{"compound": "LiMg6InS8", "space_group": "Fm-3m, No. 225", "system": "(1 0 0) slab", "method": "ML-r2SCAN+rVV10", "ionisation energy [eV]": 5.7}
{"compound": "ordered In0.5Al0.5P", "space_group": "I-42d, No. 122", "system": "(1 1 0) slab", "method": "ML-r2SCAN+rVV10", "ionisation energy [eV]": 5.8}
{"compound": "WSi2N4", "space_group": "P63/mmc, No. 194", "system": "(10-11) slab", "method": "ML-r²SCAN", "ionisation energy [eV]": 5.0}
{"compound": "SiAs4S8", "space_group": "F-43m, No. 216", "system": "(1 0 0) slab", "method": "ML-r2SCAN+rVV10", "ionisation energy [eV]": 5.5}
{"compound": "monocalcium silicate", "space_group": "Pm-3m, No. 221", "system": "(2 1 1) slab", "method": "ML-r²SCAN", "ionisation energy [eV]": 6.8}
{"compound": "MgAlIrSe4", "space_group": "Imma, No. 74", "system": "(0 1 1) slab", "method": "ML-r²SCAN", "ionisation energy [eV]": 4.5}
{"compound": "Se5O", "space_group": "P2/c, No. 13", "system": "(3 1 0) slab", "method": "ML-r2SCAN+rVV10", "ionisation energy [eV]": 5.5}
{"compound": "boron monoarsenide", "space_group": "P63mc, No. 186", "system": "(10-10) slab", "method": "ML-r2SCAN+rVV10", "ionisation energy [eV]": 4.9}
{"compound": "Cs6CoS4", "space_group": "P63mc, No. 186", "system": "(11-20) slab", "method": "ML-r²SCAN", "ionisation energy [eV]": 1.8}
{"compound": "CaTiGeO5", "space_group": "C2/c, No. 15", "system": "(1 1 -1) slab", "method": "ML-r²SCAN", "ionisation energy [eV]": 6.8}
{"compound": "EuBeH4", "space_group": "Pnma, No. 62", "system": "(0 0 1) slab", "method": "ML-r²SCAN", "ionisation energy [eV]": 2.7}
{"compound": "RbSrLaY2O6", "space_group": "P-1", "system": "(103) surface", "method": "ML-r²SCAN", "ionisation energy [eV]": 4.1}
{"compound": "CsScSi2O6", "space_group": "C2/c, No. 15", "system": "(1 1 0) slab", "method": "ML-r²SCAN", "ionisation energy [eV]": 6.2}
{"compound": "Lu3GeO5Ta", "space_group": "Cmc21", "system": "(110) surface", "method": "ML-r²SCAN", "ionisation energy [eV]": 3.4}
{"compound": "PdBe3S4", "space_group": "R3m, No. 160", "system": "(11-20) slab", "method": "ML-r²SCAN", "ionisation energy [eV]": 5.7}
{"compound": "CsZnAs", "space_group": "P-6m2, No. 187", "system": "(0001) slab", "method": "ML-r²SCAN", "ionisation energy [eV]": 1.2}
{"compound": "BaCaHf2O6", "space_group": "Amm2, No. 38", "system": "(0 1 0) slab", "method": "ML-r²SCAN", "ionisation energy [eV]": 5.2}
{"compound": "MnCr3S6", "space_group": "P21, No. 4", "system": "(0 0 1) slab", "method": "ML-r²SCAN", "ionisation energy [eV]": 5.6}
{"compound": "RbCaI3", "space_group": "Pnma, No. 62", "system": "(0 1 2) slab", "method": "ML-r2SCAN+rVV10", "ionisation energy [eV]": 6.2}
{"compound": "anhydrous calcium sulfate", "space_group": "Cmcm, No. 63", "system": "(1 1 2) slab", "method": "ML-r²SCAN", "ionisation energy [eV]": 7.6}
{"compound": "CaLa2HfO6", "space_group": "P21/c, No. 14", "system": "(1 1 1) slab", "method": "ML-r2SCAN+rVV10", "ionisation energy [eV]": 5.7}
{"compound": "strontium orthogermanate", "space_group": "Fd-3m, No. 227", "system": "(1 0 0) slab", "method": "ML-r²SCAN", "ionisation energy [eV]": 5.3}
{"compound": "HfO2", "space_group": "Fd-3m", "system": "(311) surface", "method": "ML-r2SCAN+rVV10", "ionisation energy [eV]": 6.7}
{"compound": "beryllium silicon nitride", "space_group": "Pmc21, No. 26", "system": "(0 1 0) slab", "method": "ML-r²SCAN", "ionisation energy [eV]": 6.5}
{"compound": "CaTbAsSe4", "space_group": "Pnma, No. 62", "system": "(0 0 1) slab", "method": "ML-r2SCAN+rVV10", "remark": "4f levels left out", "ionisation energy [eV]": 5.6}
{"compound": "SrPbSe2", "space_group": "I41/amd, No. 141", "system": "(1 1 0) slab", "method": "ML-r²SCAN", "ionisation energy [eV]": 4.6}
{"compound": "CaMg2BiAs", "space_group": "P3m1, No. 156", "system": "(10-10) slab", "method": "ML-r2SCAN+rVV10", "ionisation energy [eV]": 3.7}
{"compound": "Pu3Cr3In6Te8O16", "space_group": "F-43m, No. 216", "system": "(3 1 0) slab", "method": "ML-r²SCAN", "ionisation energy [eV]": 5.0}
{"compound": "K2CoBr4", "space_group": "Pnma, No. 62", "system": "(0 0 1) slab", "method": "ML-r2SCAN+rVV10", "ionisation energy [eV]": 5.9}
{"compound": "Mg2NiSb2O8", "space_group": "C2/c, No. 15", "system": "(1 0 0) slab", "method": "ML-r2SCAN+U", "ionisation energy [eV]": 6.2}
{"compound": "Si4ON4", "space_group": "Pmc21, No. 26", "system": "(0 1 0) slab", "method": "ML-r²SCAN", "ionisation energy [eV]": 6.3}
{"compound": "Ca2W3O8", "space_group": "P-1, No. 2", "system": "(0 1 0) slab", "method": "ML-r2SCAN+U+rVV10", "ionisation energy [eV]": 4.4}